Estimates for ideal, clean interfaces

palladium(001) on a B-terminated magnesium diboride (0001) substrate; estimated r2SCAN+rVV10 (remark: this method has passed no lab check, and failed one on pairs that react); work of separation W_sep 4.42 J/m^2